crystal; method; remark; conduction band offset (barrier for electrons) [eV]
amorphous Nb0.9Mg0.1O2.35 on GaN; ML-r2SCAN with hybrid band edges; "a learned potential made the glass; this method failed a lab check"; 0.85
a-Si0.6Mg0.4O1.6 on 4H-SiC; ML-r2SCAN with hybrid band edges; "a learned potential made the glass; this method failed a lab check"; 2.07